Surrogate-model predictions

Crystal & Method & Remark & Result \\
\hline
Cmc2$_1$ Si$_2$N$_2$O(110)/Pnma CaTiO$_3$(100) & ML-estimated r²SCAN+rVV10 & - & work of separation per unit area 1.45 J m-2 \\
P4/mmm TiAlN2(001) [rock salt (100)] on I4/mcm Hf2Ge(211) & ML-estimated r²SCAN+rVV10 & - & work of separation per unit area 2.59 J m-2 \\
I4/mcm CuAl2(101) on Fm-3m Pb(110) & ML-estimated r²SCAN+rVV10 & - & work of separation per unit area 1.28 J m-2 \\
Pm$\bar{3}$m FeNi$_3$(110)/Pca2$_1$ ZrO$_2$(100) & ML-estimated r²SCAN+rVV10 & this method failed a lab check: work of separation & work of separation per unit area 1.88 J m-2 \\
P63/mmc NiSb(0001) on Fm-3m LaSb(100) & ML-estimated r²SCAN+rVV10 & - & work of separation per unit area 2.22 J m-2 \\
P4/mmm Ba$_2$Nb$_5$O$_9$(001)/Fm$\bar{3}$m NdS(100) & ML-estimated r²SCAN+rVV10 & - & work of separation per unit area 2.03 J m-2 \\
Fm$\bar{3}$m TaC(100)/P$\bar{3}$m1 ZrSe$_2$(0001) & ML-estimated r²SCAN+rVV10 & this method failed a lab check: work of separation & work of separation per unit area 0.92 J m-2 \\
Pbcn V$_2$C(110)/Fm$\bar{3}$m Ag(110) & ML-estimated r²SCAN+rVV10 & - & work of separation per unit area 3.48 J m-2 \\
Fm$\bar{3}$m Rh(110)/Fm$\bar{3}$m Co(111) & ML-estimated r²SCAN+rVV10 & - & work of separation per unit area 4.4 J m-2 \\
Pnnm RuP$_2$(101)/P2$_1$3 ZrOS(100) & ML-estimated r²SCAN+rVV10 & - & work of separation per unit area 1.96 J m-2 \\
interface between AgMg(110) and Mo$_2$C(101) & ML-estimated r²SCAN+rVV10 & this method has passed no lab check, and failed one on pairs that react & interface separation energy 2.64 J m-2 \\
interface between Ir(111) and LaInO$_3$(100) & ML-estimated r²SCAN+rVV10 & this method failed a lab check: a work of adhesion's change between two substrates & interface separation energy 1.77 J m-2 \\
I4/mcm Ni$_2$B(211)/I$\bar{4}$2d AgGaSe$_2$(101) & ML-estimated r²SCAN+rVV10 & this method failed a lab check: work of separation & work of separation per unit area 1.64 J m-2 \\
P4$_2$/mnm MoO$_2$(101)/Fd$\bar{3}$m LaPt$_2$(111) & ML-estimated r²SCAN+rVV10 & - & work of separation per unit area 2.84 J m-2 \\
P$\bar{3}$m1 Ta$_2$C(0001)/C2/c Ta$_6$S(10$\bar{1}$) & ML-estimated r²SCAN+rVV10 & - & work of separation per unit area 4.45 J m-2 \\
Cmce LaOS(201)/P4/nmm AcOBr(001) & ML-estimated r²SCAN+rVV10 & - & work of separation per unit area 0.34 J m-2 \\
Pm-3m ThTe(110) on I-42m Cu2HgGeS4(110) & ML-estimated r²SCAN+rVV10 & this method failed a lab check: work of separation & work of separation per unit area 1.94 J m-2 \\
Fm-3m ZrB12(111) on Cmce Ga(100) & ML-estimated r²SCAN+rVV10 & - & work of separation per unit area 2.32 J m-2 \\
P63/mmc Zn(0001) on Pm-3m VRh3(111) & ML-estimated r²SCAN+rVV10 & - & work of separation per unit area 3.82 J m-2 \\
Pmmn Cu$_3$Al(100)/Pnma NiSi(011) & ML-estimated r²SCAN+rVV10 & - & work of separation per unit area 2.83 J m-2 \\
Pna2$_1$ BiInO$_3$(010)/C2/m BiSe$_2$(100) & ML-estimated r²SCAN+rVV10 & - & work of separation per unit area 1.07 J m-2 \\
Pm$\bar{3}$m YPd$_3$(100)/R$\bar{3}$m NaYS$_2$(10$\bar{1}$4) & ML-estimated r²SCAN+rVV10 & this method failed a lab check: work of separation & work of separation per unit area 1.57 J m-2 \\
Fm$\bar{3}$m SnF$_3$(100)/F$\bar{4}$3m LuNiSb(100) & ML-estimated r²SCAN+rVV10 & - & work of separation per unit area 1.01 J m-2 \\
Fm$\bar{3}$m InTe(100)/F$\bar{4}$3m GaSb(100) & ML-estimated r²SCAN+rVV10 & this method failed a lab check: work of separation & work of separation per unit area 0.71 J m-2 \\